Machine-learning estimates, not calculations

{"formula": "P4/nmm PbBrF(001) on Fm-3m MgO(100)", "xc": "ML-r²SCAN+rVV10", "ideal work of separation [J/m2]": 0.32}
{"formula": "C2/m TiO(201) on I4/mcm AgAuF4(110)", "xc": "ML-r²SCAN+rVV10", "remark": "this method failed a lab check: work of separation", "ideal work of separation [J/m2]": 4.33}
{"formula": "cubic Pd3Sn(110)/rutile-type IrO2(100) stack", "xc": "ML-r²SCAN+rVV10", "ideal work of separation [J/m2]": 2.15}
{"formula": "monoclinic Cu2GeS3(010)/cubic PbSe(110) stack", "xc": "ML-r²SCAN+rVV10", "ideal work of separation [J/m2]": 0.53}
{"formula": "Fm-3m LaH2(110) on I-42m Ag2ZnSnS4(001)", "xc": "ML-r²SCAN+rVV10", "remark": "this method failed a lab check: work of separation", "ideal work of separation [J/m2]": 1.48}
{"formula": "tetragonal AgLaOS(001)/emplectite BiCuS2(001) stack", "xc": "ML-r²SCAN+rVV10", "ideal work of separation [J/m2]": 0.85}
{"formula": "monoclinic ZrO2(11-1)/cubic CaO(100) stack", "xc": "ML-r²SCAN+rVV10", "ideal work of separation [J/m2]": 1.04}
{"formula": "tetragonal InGaSb2(100) [zincblende (110)]/SnSe(010) [Cmcm] stack", "xc": "ML-r²SCAN+rVV10", "ideal work of separation [J/m2]": 0.36}
{"formula": "tetragonal TaP(103)/CsCl-type HoMg(110) stack", "xc": "ML-r²SCAN+rVV10", "ideal work of separation [J/m2]": 2.72}
{"formula": "P63/mmc Cd(10-10) on Pm-3m CoGa(110)", "xc": "ML-r²SCAN+rVV10", "ideal work of separation [J/m2]": 1.94}
{"formula": "tetragonal CrO2(100)/TiSi2(010) [Cmcm] stack", "xc": "ML-r²SCAN+rVV10", "ideal work of separation [J/m2]": 2.79}
{"formula": "P6/mmm ZrB2(10-11) on Fm-3m Ca(110)", "xc": "ML-r²SCAN+rVV10", "ideal work of separation [J/m2]": 1.95}
{"formula": "P63/mmc Sr(0001) on Pm-3m YAg(111)", "xc": "ML-r²SCAN+rVV10", "ideal work of separation [J/m2]": 1.38}
{"formula": "monoclinic MoO2(10-1)/tetragonal SnO2(101) stack", "xc": "ML-r²SCAN+rVV10", "remark": "this method failed a lab check: work of separation", "ideal work of separation [J/m2]": 3.49}
{"formula": "orthorhombic BaPd(111)/2H delafossite AgAlO2(11-20) stack", "xc": "ML-r²SCAN+rVV10", "remark": "this method failed a lab check: work of separation", "ideal work of separation [J/m2]": 1.4}
{"formula": "cubic GaAs(110)/cubic AgCl(110) stack", "xc": "ML-r²SCAN+rVV10", "ideal work of separation [J/m2]": 1.03}